crystal; space group; method; result
ClLuMoO4; P-1; ML-DFT-r2SCAN; high-frequency dielectric constant 3.55
As4F13K; P21; ML-DFT-HSE06; high-frequency dielectric constant 2.17
MnNa2O4Tl; P21/c; ML-HSEsol; high-frequency dielectric constant 4.23
Li12MnO7; C2; ML-r²SCAN+U and HSE06; high-frequency dielectric constant 2.88
IrO6Sr2Zn; I-4; ML-DFT-HSE06; high-frequency dielectric constant 5.63
Cu9HgNa2Tb21Te38; R-3; ML-r²SCAN and PBEsol+U; high-frequency dielectric constant 10.9
CaO7W2; Cmc21; ML-r²SCAN+U and HSE06; high-frequency dielectric constant 4.49
Cd4TeS3; Pmn21; ML-DFT-r2SCAN; ε_∞ (r2SCAN) 5.94
CdS2Sn; R-3m; ML-DFT-r2SCAN; ε_∞ (r2SCAN) 12.6
AlSe5Sr2Y; Cmc21; ML-r²SCAN and r²SCAN+rVV10; high-frequency dielectric constant 5.62
Tl2CaO4; Cmcm; ML-DFT-HSE06; high-frequency dielectric constant 5.27
Ba2N12Ra2Ti7; P1; ML-DFT-r2SCAN; ε_∞ (r2SCAN) 7.44
Cs5Nb2S4Cl9; Immm; ML-DFT-HSE06; high-frequency dielectric constant 3.20
SrCaCd4O6; P-3m1; ML-DFT-r2SCAN; ε_∞ (r2SCAN) 4.76
Na7O6P; P21; ML-r²SCANh; high-frequency dielectric constant 2.37
Be2CoO4; I41/amd; ML-r²SCAN+U and HSE06; high-frequency dielectric constant 5.22
Co4CuGaS17Tl12; F-43m; ML-r²SCAN and HSE06; high-frequency dielectric constant 9.0
La2O2Te; P-3m1; ML-DFT-HSE06; high-frequency dielectric constant 5.61
InLaMg3O6; R-3c; ML-DFT-r2SCAN; high-frequency dielectric constant 3.73
CaMg2O8V2; I41/acd; ML-DFT-HSE06; high-frequency dielectric constant 3.52
C3H7ClOSn; P21/c; ML-DFT-r2SCAN; high-frequency dielectric constant 2.91
Mg4Te8ThZr; P-3m1; ML-DFT-HSE06; high-frequency dielectric constant 7.87
BeSe4Zn3; P-43m; ML-DFT-HSE06; high-frequency dielectric constant 5.94
Bi2CuO4; C2/m; ML-DFT-r2SCAN; high-frequency dielectric constant 6.36